Task: estimate the ML-HSE06 result for Na8Pu6ZrRhSe16 (P3m1).
Answer: estimated band gap 0.2 eV

Task: estimate the ML-GW (G0W0 from r²SCAN) result for Sr2Mg3Ge6Sb4P4 (No. 2).
Answer: estimated band gap 0.9 eV